Estimates, from a fitted model

The ML-estimated melting point of CuAs<sub>2</sub> (room temperature) is 628 K.